Q: What does ML-r2SCAN meta-GGA give for NiCaRhCu [Amm2]?
A: The formation energy is -0.16 eV atom⁻¹.

Task: estimate the ML-r2SCAN meta-GGA result for Sc6In2P5CN3 [P63/mmc].
Answer: room-temperature resistivity 56 uOhm cm

Q: What does ML-r2SCAN with HSE06 band edges give for La3Se4 on ZnO(000-1) (remark: this method failed a lab check)?
A: The Schottky barrier height for electrons is 0.13 eV.

Task: estimate the ML-r2SCAN+rVV10 with HSE06 band edges result for I41/a CaWO4(001) on C2/c Ba2ZnO3(001).
Answer: VBO (CaWO4 − Ba2ZnO3) -1.63 eV

Task: estimate the ML-r2SCAN+rVV10 result for S7Cu4F2O2 [P2_1/c].
Answer: effective mass of holes 2.83 mₑ

Q: What does ML-r2SCAN meta-GGA give for Ba2CPuO6 [C2/m]?
A: The estimated electronic band gap is 1.05 eV.

Task: estimate the ML-r2SCAN meta-GGA result for the (110) face of LaNiSb2 [P4/nmm].
Answer: workfunction 3.90 eV

Q: What does ML-HSE06 hybrid DFT give for Cr incorporated on the Zn sublattice (Cr_Zn) in AgCuZnSiTe4 [I-4] (remark: further charges may be stable)?
A: The E(1−/0) - E_VBM is 0.71 eV.

Task: estimate the ML-r2SCAN meta-GGA result for Sr5Pu2ZrBeN8 [C2].
Answer: effective mass of holes 2.48 mₑ

Task: estimate the ML-r2SCAN meta-GGA result for La24Al3Ga3Cu2 [P2/m].
Answer: formation energy -0.21 eV atom⁻¹

Q: What does ML-r2SCAN+rVV10 give for the (101) surface of La3BiON4 [P4/mbm]?
A: The IP is 3.64 eV.

Q: What does ML-r2SCAN+rVV10 give for In2O3–SnO2–ZnO–SiO2 glass (16.3 mol% In2O3, 31.4 mol% SnO2, 26.7 mol% ZnO, 25.6 mol% SiO2) (remark: a learned potential made the glass)?
A: The ρ is 5.55 g/cm3.